Formula & Space group & System & Method & Remark & Result \\
\hline
TiPtGe & No. 62 & - & ML-DFT-r2SCAN & - & plasma frequency 0.92 eV \\
AgCd$_{2}$ScO$_{4}$(101) & No. 121 & from the bulk band edges & ML-DFT-HSE06 & - & ionization potential 6.32 eV \\
NiFe(TaO$_{4}$)$_{2}$ & No. 11 & - & ML-DFT-HSE06 & - & estimated band gap 1.46 eV \\
Hf$_{2}$SiGeO$_{8}$ & No. 121 & - & ML-DFT-r2SCAN & - & hole mass 3.03 m_e \\
Mg$_{3}$IrAg$_{2}$ & No. 123 & - & ML-DFT-r2SCAN & - & estimated band gap 0.00 eV \\
amorphous Mg$_{0.85}$Si$_{0.15}$O$_{0.955}$N$_{0.13}$ & - & - & ML-r2SCAN with HSE06's shift & a learned potential made the glass; this method failed a lab check & estimated Tauc gap 3.99 eV \\
NaSrGaO$_{3}$ & No. 9 & - & ML-DFT-HSE06 & - & estimated band gap 4.58 eV \\
Ti$_{2}$Ru$_{3}$Ga$_{2}$ & No. 139 & - & ML-DFT-r2SCAN & - & estimated band gap 0.00 eV \\
Sr2ZnSn8 & P4/mmm & - & ML-DFT-r2SCAN & - & plasma frequency 4.93 eV \\
Ca4Ta2AlGaO12 & Pnma & - & ML-HSE06 with spin-orbit coupling & - & estimated band gap 5.51 eV \\
CaY$_{3}$Bi$_{8}$Rh$_{6}$ & No. 69 & neutral rhodium-site vacancy (V$_\text{Rh}$), Rh-rich & ML-DFT-r2SCAN & - & defect formation energy 0.21 eV \\
Ni$_{2}$B & No. 140 & - & ML-DFT-r2SCAN & - & mean linear thermal expansion at 300 K 10.0 ppm/K \\
Cs3RbCd3GeI6Cl6 & R-3m & - & ML-DFT-HSE06 & - & estimated band gap 3.08 eV \\
FeSc$_{2}$TiO$_{6}$ & No. 1 & - & ML-r2SCAN+U & without LO-TO splitting & top optical phonon 673 cm⁻¹ \\
Bi$_{3}$ScO$_{6}$ & No. 65 & - & ML-DFT-r2SCAN & without LO-TO splitting & top optical phonon 598 cm⁻¹ \\
CsTlSiSeS$_{2}$(010) & No. 12 & from the bulk band edges & ML-DFT-HSE06 & - & ionization potential 5.15 eV \\